a-Ti0.66Ta0.11Si0.23 was studied in ML-r2SCAN (remark: a learned potential made the glass; the modulus is about 15% above a fully relaxed glass's), where its Young's modulus equals 139 GPa.

glassy Si0.81Ca0.19O1.81 was studied in ML-r2SCAN+rVV10 (remark: a learned potential made the glass), where its Young's modulus equals 65 GPa.